Machine-learning estimates, not calculations

{"formula": "monoclinic titanium monoxide (20-1)/orthorhombic FeAl3Si2 (001) interface", "xc": "ML-estimated r2SCAN+rVV10", "work of separation [J/m²]": 2.2}
{"formula": "cubic TmAu (100)/cubic scandium trialuminide (111) interface", "xc": "ML-estimated r2SCAN+rVV10", "work of separation [J/m²]": 2.6}
{"formula": "tetragonal titanium diantimonide (112)/hexagonal molybdenum disulfide (0001) interface", "xc": "ML-estimated r2SCAN+rVV10", "remark": "this method failed a lab check: work of separation", "work of separation [J/m²]": 0.5}
{"formula": "cubic cobalt monosilicide (100)/hexagonal Ti2AlC (0001) interface", "xc": "ML-estimated r2SCAN+rVV10", "work of separation [J/m²]": 4.6}
{"formula": "SrO-terminated strontium titanate (001)/aluminum (001) interface", "xc": "ML-estimated r2SCAN+rVV10", "remark": "this method failed a lab check: a work of adhesion's change between two substrates", "work of separation [J/m²]": 0.9}
{"formula": "cubic zirconium nitride (100)/sillenite Bi12GeO20 (100) interface", "xc": "ML-estimated r2SCAN+rVV10", "remark": "this method failed a lab check: work of separation", "work of separation [J/m²]": 2.1}
{"formula": "cubic scandium dodecaboride (111)/hexagonal technetium (0001) interface", "xc": "ML-estimated r2SCAN+rVV10", "work of separation [J/m²]": 6.1}
{"formula": "P21/c SrBiO3(011) on Fd-3m Si(111)", "xc": "ML-estimated r2SCAN+rVV10", "work of separation [J/m²]": 2.1}
{"formula": "R-3c Ti2O3(11-20) on R3m NiS(11-20)", "xc": "ML-estimated r2SCAN+rVV10", "work of separation [J/m²]": 1.4}
{"formula": "fcc aluminum (100)/cubic thorium mononitride (100) interface", "xc": "ML-estimated r2SCAN+rVV10", "work of separation [J/m²]": 1.8}
{"formula": "hexagonal tantalum diboride (10-11)/orthorhombic diniobium carbide (011) interface", "xc": "ML-estimated r2SCAN+rVV10", "work of separation [J/m²]": 2.8}
{"formula": "tetragonal titanium aluminide (110)/orthorhombic V2B3 (010) interface", "xc": "ML-estimated r2SCAN+rVV10", "work of separation [J/m²]": 4.4}